{"formula": "Sr4BiSbO", "sg": "Cmcm", "xc": "ML-DFT-HSE06", "electronic permittivity": 7.47}
{"formula": "CoIn3 in contact with InAlP2 (001)", "xc": "ML-r²SCAN with HSE06 band edges", "remark": "this method failed a lab check", "electron barrier [eV]": 1.16}
{"formula": "S in Pt at 500 K", "xc": "ML-DFT-r2SCAN", "free energy of segregation to grain boundaries [eV]": -1.25}
{"formula": "CuZn2(PO4)2", "sg": "P-1", "xc": "ML-r²SCAN+U", "predicted band gap [eV]": 2.38}
{"formula": "LiCdInSe3", "sg": "I-42d", "case": "temperature: 300", "xc": "ML-r²SCAN+rVV10", "mean lattice thermal conductivity with one isotope of each element at 300 K by the Boltzmann equation in r2SCAN [W/(m K)]": 4.5}
{"formula": "Ti3Sb in contact with AlGaN2 (000-1)", "xc": "ML-r²SCAN with HSE06 band edges", "remark": "this method failed a lab check", "electron barrier [eV]": 1.13}
{"formula": "Ni3As4O8", "sg": "P-421c", "xc": "ML-DFT-HSE06", "electronic permittivity": 4.35}
{"formula": "Sr4BiTe2Br", "sg": "I4/mmm", "xc": "ML-r²SCAN+rVV10", "electron effective mass [m_e]": 0.35}